## ScYPd₂ (Amm2, no. 38)
ML-r²SCAN results
states at Fermi level: 0.7 per eV per atom

## ZrRh₅Sn (P4/mmm, no. 123)
ML-r²SCAN results
elastic constant (C12): 148 GPa

## Rb₃IrF₇ (P4/mbm, no. 127)
ML-r²SCAN results
lead of parallel spins over the best other order: 0 meV per magnetic atom

## SnCuSi (P2₁3, no. 198), neutral V_Sn, Sn-rich regime
ML-r²SCAN results
change of net moment: 0.0 μB

## Y₄Ti₂PO₈Cl (P2₁/m, no. 11)
ML-r²SCAN results
density: 4.6 g/cm³

## Si3Ir (I4/mmm)
ML-r²SCAN results
rms Fermi velocity: 7.0 ×10⁵ m/s

## C14H10AgN5O3S2 (P2/c)
ML-r2SCAN + SOC results
conduction spin splitting: 0 meV

## ZnVO3 (Cmcm)
ML-r2SCAN+U results
vibrational free energy (600 K): -44 meV/atom